These calculated values have been blurred a little, so none is exact

Calculations on N_S–V_S pair in charge state -1 in zinc-blende ZnS with approximate HSE06 (remark: The lowest form's or the saddle's largest moves, in the smaller cell and then in HSE06, add up to over 0.8 Å, so HSE06's value is less sure) yield a long-range migration barrier (in all three dimensions) of 3.33 eV. Calculations on the Al-on-Si substitution paired with the La_Hf substitutional defect at nearest-neighbour distance in zircon-type HfSiO4 with approximate HSE06 (remark: Al_Si–La_Hf can rearrange into a lower defect) yield a -1/-2 level, VBM-referenced of 1.1 eV. With approximate HSE06, we obtain for diffusing Pt interstitials in the 0 charge state in AlN (wurtzite) a long-range migration barrier (within the (0 0 1) plane) of 1.61 eV. With approximate HSE06, we obtain for Se occupying one As site as a nearest neighbour of Sn substituting for Ga in zinc-blende GaAs a binding energy (positive if they attract) (between neutral defects) of 0.35 eV.